{"compound": "V in the Al matrix (T = 450 K)", "method": "ML-r2SCAN meta-GGA", "grain-boundary segregation free energy ΔG_seg [eV]": -0.23}
{"compound": "Ac3 Be3 Ca3 N11 Th3", "space_group": "Fdd2, #43", "method": "ML-r2SCAN meta-GGA", "predicted band gap [eV]": 1.22}
{"compound": "In0.375Ga0.625As0.875Sb0.125/In0.375Al0.125Ga0.5As0.9375Sb0.0625 interface, (001) orientation, at the in-plane lattice constant of GaAs", "method": "ML-HSE06+SOC", "remark": "this method failed a lab check", "VBO (first layer − the second layer) [eV]": 0.17}
{"compound": "Pd3PtIn2Te6", "space_group": "P-3m1", "method": "ML-r2SCAN meta-GGA", "bulk modulus K [GPa]": 57}
{"compound": "In0.1875Ga0.8125P0.8125Sb0.1875/Al0.6875Ga0.3125As0.4375Sb0.5625 interface, (001) orientation, at the in-plane lattice constant of GaAs", "method": "ML-HSE06+SOC", "remark": "this method failed a lab check", "CBO (second layer − the first layer) [eV]": -0.13}
{"compound": "Ag3 Br4 H4 Mn1 Pt1", "space_group": "P422, #89", "method": "ML-HSE06 hybrid DFT", "predicted band gap [eV]": 2.28}
{"compound": "a-Ge27S29Se21Te23", "method": "ML-r²SCAN with HSE06's shift", "remark": "a learned potential made the glass; this method failed a lab check", "predicted Tauc gap [eV]": 1.26}
{"compound": "InP (110) covered by ZrN (100)", "method": "ML-r²SCAN+rVV10 with HSE06 band edges", "remark": "this method failed a lab check", "electron injection barrier [eV]": 0.50}
{"compound": "largely disordered CaMo deposited on HfO2, with 4.5 O/nm² at the interface", "method": "ML-r2SCAN meta-GGA", "remark": "a learned potential made the glass; this method failed a lab check", "eWF [eV]": 3.37}
{"compound": "Ca2 Cr2 K2 O17 Sn4", "space_group": "P2_1/c, #14", "method": "ML-r2SCAN meta-GGA", "predicted band gap [eV]": 1.15}
{"compound": "Sc2O3 (100) covered by LuIr2 (110), coincidence cell 2", "method": "ML-r²SCAN+rVV10 with HSE06 band edges", "remark": "this method failed a lab check", "electron injection barrier [eV]": 1.44}
{"compound": "LaMg2 (111)/Bi2O2Te (101)", "method": "ML-r²SCAN+rVV10", "remark": "this method failed a lab check", "interface separation energy [J/m^2]": 2.38}
{"compound": "Ce1 Hf1 O6 Sr2", "space_group": "P2_1/c, #14", "system": "temperature: 300", "method": "ML-r2SCAN meta-GGA", "average LTC at room temperature excluding isotope scattering, from r2SCAN Boltzmann transport calculations [W/m-K]": 2.90}
{"compound": "a-Si0.38N0.35C0.17H0.1 (density 2.392 g/cm³)", "method": "ML-r²SCAN+rVV10", "remark": "a learned potential made the glass", "formation energy per atom [eV/atom]": -0.52}
{"compound": "Cu1 F6 Fr2 Rb1", "space_group": "C2/m, #12", "method": "ML-r2SCAN meta-GGA", "predicted band gap [eV]": 2.08}
{"compound": "Al3Sc (111)/rutile-structured IrO2 (100)", "method": "ML-r²SCAN+rVV10", "remark": "this method failed a lab check", "work of interfacial separation per unit area [J/m^2]": 4.83}
{"compound": "Ag2GeS3 (100) covered by TaSi2 (10-10)", "method": "ML-r²SCAN+rVV10 with HSE06 band edges", "remark": "this method failed a lab check", "electron injection barrier [eV]": 0.58}
{"compound": "ML BiOI/In (001) interface", "method": "ML-r²SCAN+rVV10 with HSE06 band edges", "remark": "this method failed a lab check", "electron injection barrier [eV]": -0.42}
{"compound": "Ca1 Hf2 N4 Zr1", "space_group": "P6_3/mmc, #194", "system": "(10-12) facet", "method": "ML-r2SCAN meta-GGA", "specific surface energy [J/m^2]": 1.93}
{"compound": "As1 Mg1 Mn1", "space_group": "P4/nmm, #129", "system": "(001) facet", "method": "ML-r2SCAN meta-GGA", "work function [eV]": 3.00}
{"compound": "KNbO3/SrZr0.25Sn0.75O3 interface, (001) orientation, at the in-plane lattice constant of Sr0.5Pb0.5Hf0.25Sn0.75O3", "method": "an ML model of a dielectric-dependent hybrid+SOC", "remark": "this method failed a lab check", "CBO (second layer − the first layer) [eV]": 1.80}
{"compound": "SrZn2P2 (0001)/SiC (110) [F-43m] heterostructure", "method": "ML-r²SCAN+rVV10 with HSE06 band edges", "VBO (film − the substrate) [eV]": 0.90}
{"compound": "Ge1 Mn2 O12 Pt3", "space_group": "I4_1/a, #88", "method": "ML-r²SCAN, quasi-harmonic to first order", "mean linear thermal expansion coefficient at room temperature from r2SCAN [10⁻⁶/K]": 5.1}
{"compound": "As3 P1 Ru2", "space_group": "Pm, #6", "method": "ML-r2SCAN meta-GGA", "electronic contribution to the dielectric constant from r2SCAN": 19.3}